crystal; symmetry; method; cohesive energy [eV per atom]
K₁₀Te₂Se₃O₅F₂₀; Cmcm, no. 63; ML-r2SCAN+rVV10; 3.78
KNa3Ta2Re2O12; R-3m; ML-r2SCAN; 5.83
Nb3Zn4Sn5; Pmmm; ML-r2SCAN; 3.46
BiSc₂Ni₄In intermetallic; R3̄m, no. 166; ML-r2SCAN; 4.28
La₃AlAu₃ intermetallic; C2/m, no. 12; ML-r2SCAN; 4.50
K11AlGe2Se11; C2/m; ML-r2SCAN; 3.16
SO₃; P3̄c1, no. 165; ML-r2SCAN; 3.92
Hf₄CoCu₂ intermetallic; C2/m, no. 12; ML-r2SCAN; 5.55
CrSc₅ intermetallic; F4̄3m, no. 216; ML-r2SCAN; 3.92
cesium strontium tin oxide (Cs₂SrSnO₃); P2₁/m, no. 11; ML-r2SCAN; 4.06
Sc2Ga4CuSn3Ru2; C2; ML-r2SCAN; 4.18
B₃SiON₃H₂; Cmc2₁, no. 36; ML-r2SCAN; 5.74
calcium bismuth iridium oxide (CaBiIrO₆); P3̄1c, no. 163; ML-r2SCAN; 4.54
Y2PAs; Cmce; ML-r2SCAN+rVV10; 5.62
lanthanum telluride (LaTe₃); Cmcm, no. 63; ML-r2SCAN; 3.93
Sb₄InS₂; Cmcm, no. 63; ML-r2SCAN+rVV10; 3.03
zinc scandium germanide (ZnScGe₂); P4/nmm, no. 129; ML-r2SCAN; 3.68
Mn₅RuPt₄ intermetallic; P4/mmm, no. 123; ML-r2SCAN; 5.13
titanium niobium silver oxide (TiNb₄Ag₂O₁₄); Pnma, no. 62; ML-r2SCAN; 6.06
LaRhPtGa₂ intermetallic; P4/nmm, no. 129; ML-r2SCAN; 5.16
SbCl3; P212121; ML-r2SCAN; 2.65
Rb₁₀GaSBr₉; P4/mnc, no. 128; ML-r2SCAN+rVV10; 3.08
Nb2Mn4Ga3C3; Cmcm; ML-r2SCAN; 5.07
Ti₂₁Fe₇Ge₂C₂₉; P1̄, no. 2; ML-r2SCAN; 6.68